ML estimates for real and hypothetical materials

Calculations on the (11-20) surface of Sc(BrO3)(SeO4) in P3 with ML-r2SCAN yield a γ_surf of 0.37 J m⁻².
With ML-r²SCAN+rVV10 with HSE06 band edges, we obtain for the AgMg (110)/K-terminated cubic perovskite-type KMgF3 (001) interface an n-type Schottky barrier height of 3.48 eV.
With ML-r²SCAN+rVV10, we obtain for the In3Ga6AsP2Se9(010) surface in Cmc21, no. 36 a γ_surf of 0.45 J m⁻².
With ML-HSE06 with spin–orbit coupling, we obtain for the Ga0.5In0.5Sb/Al0.375In0.625As heterojunction, pseudomorphic on InP(001) (remark: this method failed a lab check) a band offset VBM(first layer) − VBM(second layer) of 1.21 eV.
Calculations on a-Si0.77B0.13Al0.1OxNy (N/(N+O) = 0.5) with ML-r²SCAN+rVV10 (remark: a learned potential made the glass) yield a gravimetric density of 2.67 g/cc.
With ML-r²SCAN+rVV10 with HSE06 band edges, we obtain for the cubic CaO (100)/rhombohedral RbTmS2 (10-11) heterointerface (remark: 4f levels left out) a band offset VBM(film) − VBM(substrate) of 0.65 eV.
Calculations on CaZn3F8 in Cm, no. 8 with ML-r2SCAN yield an electron effective mass m* of 0.53 m₀.
With ML-r2SCAN, we obtain for BaLaH5 in Pna21, no. 33 (remark: without LO-TO splitting) a highest Γ-point phonon frequency of 1185 cm⁻¹.